Compound; Symmetry; Case; Functional; Remark; Result
orthorhombic Co7Pt2B; Cmcm, no. 63; Co–B antisite pair, charge: 0; ML-r2SCAN meta-GGA; -; defect formation energy E_form of a closely spaced antisite pair 0.64 eV
rhombohedral LuSc3O6; R-3, no. 148; -; ML-r2SCAN meta-GGA; without LO-TO splitting; highest optical phonon frequency at Γ 676 cm^-1
monoclinic Sr7Ge9O24; P2, no. 3; -; ML-r2SCAN meta-GGA; -; B_0 77 GPa
glassy Ba46H31P23 (ρ = 2.516 g/cm³); -; -; ML-r2SCAN meta-GGA; a learned potential made the glass; static dielectric constant 15.9
orthorhombic CaAgIn; Pnma, no. 62; (210) facet; ML-r2SCAN+rVV10; -; E_vac − E_F 3.52 eV
orthorhombic gallium(001) on a hexagonal YGa2(10-11) substrate; -; -; ML-r2SCAN+rVV10; this method failed a lab check; work of interfacial separation 1.79 J m⁻²
monoclinic Cr2TaSe6; C2/m, no. 12; -; ML-r2SCAN+rVV10; -; plasma frequency 2.02 eV
TaGa4Te13Pt5; P321; (10-10) surface; ML-r2SCAN meta-GGA; -; E_vac − E_F 4.76 eV
monoclinic ScNi8P2; C2/m, no. 12; (310) facet; an ML model of the study of adsorption in HSE06+D4 (starting from r2SCAN's structures); -; CO adsorption energy (HSE06+D4) -2.47 eV
Pt3Si on Ga2AsSb(001); -; -; ML-r2SCAN meta-GGA; -; interface energy E_int 0.16 J m⁻²
tin(100) on top of sodium tantalate (010) (orthorhombic perovskite type); -; -; ML-r2SCAN+rVV10 with HSE06 band edges; -; φ_Bn 0.43 eV
Ga0.25Al0.75Sb/In0.625Al0.375As0.6875Sb0.3125 heterojunction, (001) orientation, at the in-plane lattice constant of GaSb; -; -; ML-HSE06 + spin-orbit coupling; this method failed a lab check; valence band offset (Al0.75Ga0.25Sb relative to In0.625Al0.375As0.6875Sb0.3125) 0.19 eV
monoclinic C2TiO6; P2_1/c, no. 14; (113) facet; ML-r2SCAN meta-GGA; -; surface energy 0.61 J m⁻²
triclinic Cs7(CN)Cl6; P1, no. 1; -; ML-r2SCAN meta-GGA; -; B_0 14.8 GPa
cubic xenon(111) covered by cubic potassium bromide (100); -; -; ML-r2SCAN+rVV10 with HSE06 band edges; -; valence band offset (KBr relative to Xe) 1.48 eV
Ag2CdGeTeS3; Cm; -; ML-r2SCAN meta-GGA; -; estimated electronic band gap 0.57 eV
Ni2In on 3C-SiC(001); -; -; ML-r2SCAN meta-GGA; -; interface energy E_int 0.94 J m⁻²
monoclinic Ag3LiBe2F8; P2_1/c, no. 14; -; ML-r2SCAN meta-GGA; -; modulus of rigidity (G) 14.0 GPa
1L indium monoselenide contacted by cobalt disilicide (111); -; -; ML-r2SCAN+rVV10; -; unrelaxed interfacial cleavage energy 0.32 J m⁻²
tetragonal CdZnTe2; P-4m2, no. 115; platinum atom occupying a zinc lattice site, in the growth that favours it most; ML-r2SCAN+rVV10 with HSE06 band edges; further charges may be stable; formation energy (E_F = E_g/2) 1.48 eV
orthorhombic TbAuGa2; Cmcm, no. 63; (011) facet; ML-r2SCAN meta-GGA; -; surface energy 1.12 J m⁻²
orthorhombic CaCrSc2; Cmcm, no. 63; (112) facet; ML-r2SCAN meta-GGA; -; surface energy 0.90 J m⁻²
1L WSi2N4 contacted by cobalt disilicide (111); -; -; ML-r2SCAN+rVV10; -; unrelaxed interfacial cleavage energy 0.34 J m⁻²
HfCu2Ge2; I4/mmm; Cu and Ge on each other's sites, charge: 0; ML-r2SCAN meta-GGA; -; defect formation energy E_form of a closely spaced antisite pair 1.11 eV
Ba2TeS; R-3m; -; ML-r2SCAN+rVV10; -; ΔE_f -2.26 eV/atom
kesterite Ag2ZnSiSe4; -; aluminum atom occupying a silicon lattice site, in the growth that favours it most; ML-r2SCAN with HSE06 band edges; further charges may be stable; formation energy (E_F = E_g/2) 0.11 eV
amorphous Ge65Ga10Se25; -; -; ML-r2SCAN+rVV10; a learned potential made the glass; mass density 5.06 g/cm³
rhombohedral ReAg3H3Pd7; R-3m, no. 166; (01-11) facet; ML-r2SCAN meta-GGA; -; E_vac − E_F 4.83 eV
cubic ruthenium aluminide (110) on a cubic thorium(110) substrate; -; -; ML-r2SCAN+rVV10; this method failed a lab check; work of interfacial separation 3.55 J m⁻²
glassy 33.8La2O3–49.6SiO2–16.5Y2O3 (mol%); -; -; an ML model of a learned potential; -; mass density 4.99 g/cm³
trigonal CsCa2Au4; P3, no. 143; (11-20) facet; ML-r2SCAN meta-GGA; -; surface energy 0.46 J m⁻²
cubic SnReF6; Fm-3m, no. 225; (111) facet; ML-r2SCAN+rVV10; -; VBM depth below vacuum 5.86 eV